Approximate values: calculated results with some random noise added.

This section concerns a vertical PbI₂/phosphorene heterostructure of monolayers (remark: this method failed a lab check: barrier for holes), whose valence band offset ΔEv (positive if lower in PbI₂) in approximate r²SCAN+rVV10 with HSE06 band edges is 1.2 eV.
The entry for a vertical PdS₂/InSe heterostructure of monolayers (remark: this method failed a lab check: barrier for holes) records the approximate r²SCAN+rVV10 with HSE06 band edges valence band offset ΔEv (positive if lower in PdS₂) as -0.4 eV.
The valence band offset ΔEv (positive if lower in WSeTe) that approximate r²SCAN+rVV10 with HSE06 band edges assigns to a vertical WSeTe/WSe₂ heterostructure of monolayers (remark: this method failed a lab check: barrier for holes) is about -0.13 eV.
Modelling HfSeS on InSe (remark: this method failed a lab check: barrier for holes) with approximate r²SCAN+rVV10 with HSE06 band edges, one finds that the valence band offset ΔEv (positive if lower in HfSeS) is -0.6 eV.
Density functional theory with approximate r²SCAN+rVV10 with HSE06 band edges puts the valence band offset ΔEv (positive if lower in WSTe) for a vertical WSTe/MoTeS heterostructure of monolayers (remark: unreliable, as it has next to no gap; this method failed a lab check: barrier for holes) at -1.4 eV.
For reference, the approximate r²SCAN+rVV10 with HSE06 band edges valence band offset ΔEv (positive if lower in WSSe) for WSSe on HfS2 (remark: this method failed a lab check: barrier for holes) is -1.39 eV.
[approximate r²SCAN+rVV10 with HSE06 band edges] The valence band offset ΔEv (positive if lower in LaOBr) for a vertical LaOBr/AlOCl heterostructure of monolayers (remark: this method failed a lab check: barrier for holes) is about -1.32 eV.
